Within ML-DFT (r2SCAN), Mg8Ag2Nb (C2/m) is found to have an Im ε_inter at ħω = 0.5 eV of 74. CuV5S6O6 (P1) was studied in ML-r²SCAN+U, where its hydrostatic bulk modulus equals 54 GPa. Within ML-DFT (r2SCAN), HfU3Al2Si8Au6 (P-4m2) is found to have a net magnetization of 0.000 T. CaPr4Pu3S4O4 (P-4m2) was studied in ML-r²SCAN+U, where its plasma frequency along the direction where it is lowest equals 0.32 eV. Cs4NaPu3O12 (Im-3m) was studied in ML-DFT (r2SCAN), where its frequency of the highest polar LO mode equals 705 cm⁻¹. Within ML-r²SCAN+rVV10, Sr7ScCu14P14Se44 (P1) is found to have a ∂Eg/∂p of -19 meV/GPa. Within ML-r²SCAN+rVV10, C26H32Br4N4O2Pt (P-1) is found to have a predicted smallest direct band-gap energy Eg,dir of 2.31 eV. Rh7AlO12 (R-3) was studied in ML-r²SCAN+U, where its E equals 283 GPa. C13H24OS2 (P21) was studied in ML-r²SCAN+rVV10 shifted to the HSE06 gap, where its threshold energy for direct absorption of 1 per micrometer equals 5.57 eV. Within ML-DFT (r2SCAN), PdPtNbTa (Pmmm) is found to have an E_coh (SOC) of 6.30 eV atom⁻¹. KCo3O2(AsO4)2 (C2/m) was studied in ML-DFT (r2SCAN), where its ∂Eg/∂p equals 12 meV/GPa. Within ML-DFT (r2SCAN), GaMo3 (Cmcm) is found to have a minimum unscreened ħω_p over polarizations of 3.51 eV. Within ML-hybrid DFT (HSE06), In24GaAl7N32 (P1) is found to have a predicted smallest direct band-gap energy Eg,dir of 1.54 eV. Sc7BrCl12 (R-3) was studied in ML-hybrid DFT (HSE06), where its refractive index (RI) equals 2.54. IrNiCu3 (R-3m) was studied in ML-DFT (r2SCAN), where its atomisation energy per atom equals 4.62 eV atom⁻¹. Within ML-HSE06 + spin-orbit coupling, Zn0.375Mg0.625S/ZnSe on GaAs(001) is found to have a predicted band gap Eg of the first layer of 3.86 eV. W4Ti3B8 (Immm) was studied in ML-DFT (r2SCAN), where its elastic constant C66 equals 255.0 GPa. Within ML-DFT (r2SCAN), SrP2O6 (P212121) is found to have a highest longitudinal piezoelectric charge constant d of 1.3 pC/N. PtRhTiMg (F-43m) was studied in ML-DFT (r2SCAN), where its CIELAB lightness equals 73.4. Hf(SeO4)2 (Pnma) was studied in ML-DFT (r2SCAN), where its electron-polaron binding energy Eb equals 178 meV. Ti12GePdC (R-3) was studied in ML-DFT (r2SCAN), where its DOS at EF equals 0.89 per eV per atom. RbNaPuTlBr6 (R3) was studied in ML-r²SCAN+rVV10, where its formation enthalpy with spin-orbit coupling equals -1.68 eV atom⁻¹. CuBaP2O7 (Pnma) was studied in ML-hybrid DFT (HSE06), where its predicted smallest direct band-gap energy Eg,dir equals 4.28 eV. CuZn(110) on HfSiO4(101) was studied in ML-r²SCAN+rVV10 (remark: this method failed a lab check), where its angle of contact equals 107 degrees. La3Ag2 (R-3c) was studied in ML-DFT (r2SCAN), where its R at λ = 550 nm equals 61.4 %. Within ML-DFT (r2SCAN), SnCsK2OF5 (I4mm) is found to have a r²SCAN bandgap excluding SOC of 3.90 eV. Within ML-DFT (r2SCAN), HfMo2Sn (P321) is found to have a formation enthalpy with spin-orbit coupling of -0.17 eV atom⁻¹. Within ML-DFT (r2SCAN), Ga3ScO6 (R-3) is found to have a ρ of 5.62 g/cm^3. I4/mcm Ta2Ni(110) on P213 ZrOS(110) was studied in ML-r²SCAN+rVV10, where its minimum interfacial distance equals 2.14 angstrom. Within ML-r²SCAN+rVV10 with HSE06 band edges, an AlO2H(100)/KHgF3(100) junction, coincidence cell 4 is found to have a conduction band offset Ec(film) − Ec(substrate) of 5.13 eV. WMn3S3O3 (P1) was studied in ML-r²SCAN+U, where its predicted direct-gap volume deformation potential aV equals 2.16 eV. Within ML-DFT (r2SCAN), LaAsP4 (P21/m) is found to have a magnetization M of 0.000 μB/atom.